Estimates for ideal, clean interfaces

Task: estimate the surrogate r2SCAN+rVV10 result for B1 holmium monosulfide (100) on a cubic HfW2(100) substrate.
Answer: work of separation 2.74 J m-2

Q: What does surrogate r2SCAN+rVV10 give for rhombohedral sodium yttrium sulfide (10-14) on a tetragonal tin monoxide (001) substrate?
A: The work of separation is 0.49 J m-2.

Q: What does surrogate r2SCAN+rVV10 give for tetragonal Ba2Nb5O9(001) on a cubic erbium antimonide (100) substrate?
A: The work of separation is 1.66 J m-2.

Task: estimate the surrogate r2SCAN+rVV10 result for rhombohedral LiPb(11-20) on an orthorhombic SrCaSn(100) substrate (remark: this method failed a lab check: work of separation).
Answer: work of separation 0.84 J m-2

Q: What does surrogate r2SCAN+rVV10 give for trigonal silica(10-10) on a trigonal germanium dioxide (10-10) substrate?
A: The work of separation is 4.46 J m-2.

Task: estimate the surrogate r2SCAN+rVV10 result for cubic Mo3Ga(100) on a monoclinic neodymium disulfide (100) substrate (remark: this method failed a lab check: work of separation).
Answer: work of separation 1.96 J m-2

Q: What does surrogate r2SCAN+rVV10 give for cubic holmium monotelluride (100) on a B1 lanthanum bismuthide (100) substrate?
A: The work of separation is 0.75 J m-2.

Task: estimate the surrogate r2SCAN+rVV10 result for Ni(001) on TiSi-ended Ti5Si3(0001) (Mn5Si3 structure) (remark: this method has passed no lab check, and failed one on pairs that react).
Answer: work of separation 4.44 J m-2

Task: estimate the surrogate r2SCAN+rVV10 result for hexagonal tantalum diboride (10-12) on a face-centered cubic rhodium(110) substrate.
Answer: work of separation 5.01 J m-2

Q: What does surrogate r2SCAN+rVV10 give for hexagonal hafnium(0001) on an orthorhombic Y4C5(100) substrate?
A: The work of separation is 2.35 J m-2.

Task: estimate the surrogate r2SCAN+rVV10 result for cubic TiIr3(111) on a MAX-phase Ti2GaN(0001) substrate.
Answer: work of separation 6 J m-2

Q: What does surrogate r2SCAN+rVV10 give for L12 VRh3(111) on a hexagonal praseodymium(0001) substrate?
A: The work of separation is 3.49 J m-2.

Task: estimate the surrogate r2SCAN+rVV10 result for TiN(001) on NaTaO3(010) (orthorhombic perovskite structure) (remark: this method failed a lab check: a work of adhesion's change between two substrates).
Answer: work of separation 1.14 J m-2

Task: estimate the surrogate r2SCAN+rVV10 result for cubic gallium arsenide (111)B on a tetragonal thorium oxysulfide (001) substrate.
Answer: work of separation 0.52 J m-2

Task: estimate the surrogate r2SCAN+rVV10 result for trirutile-type magnesium bismuthate (101) on a t-ZrO2(100) substrate.
Answer: work of separation 2 J m-2

Task: estimate the surrogate r2SCAN+rVV10 result for tantalum nitride (11-20) [P-62m] on a hexagonal titanium(10-10) substrate.
Answer: work of separation 5.4 J m-2

Task: estimate the surrogate r2SCAN+rVV10 result for tetragonal titanium trialuminide (112) on an orthorhombic barium bromide (001) substrate (remark: this method failed a lab check: work of separation).
Answer: work of separation 0.48 J m-2

Q: What does surrogate r2SCAN+rVV10 give for calcium(111) bonded to N-terminated tantalum nitride (10−12) (tungsten carbide structure) (remark: this method has passed no lab check, and failed one on pairs that react)?
A: The work of separation is 2.7 J m-2.

Task: estimate the surrogate r2SCAN+rVV10 result for Cmcm ScSi(111) on Pm-3m Mg3NF3(100) (remark: this method failed a lab check: work of separation).
Answer: work of separation 0.94 J m-2

Q: What does surrogate r2SCAN+rVV10 give for cubic Laves phase MgCu2(110) on a rhombohedral Ba2NF(0001) substrate (remark: this method failed a lab check: work of separation)?
A: The work of separation is 1.02 J m-2.

Q: What does surrogate r2SCAN+rVV10 give for rhombohedral Ba2PCl(10-14) on a rhombohedral RbLaSe2(10-14) substrate?
A: The work of separation is 0.99 J m-2.

Q: What does surrogate r2SCAN+rVV10 give for rhombohedral RbSmSe2(0001) on a hexagonal cadmium sulfide (0001)B substrate?
A: The work of separation is 0.61 J m-2.

Q: What does surrogate r2SCAN+rVV10 give for tetragonal CoPt(100) on a L12-ordered CuAu3(111) substrate?
A: The work of separation is 3.12 J m-2.

Task: estimate the surrogate r2SCAN+rVV10 result for cubic iron rhodium (111) on a hexagonal YCu5(0001) substrate.
Answer: work of separation 3.37 J m-2